ML estimates for materials that may not exist (not first-principles results)

[ML-r²SCAN with spin–orbit coupling] K21S2I9O4 (P213, No. 198): spin-orbit-induced spin splitting in the conduction band = 0.0 meV
[ML-r²SCAN with spin–orbit coupling] RaAg2O4 (I41/a): spin-orbit-induced spin splitting in the conduction band = 0.0 meV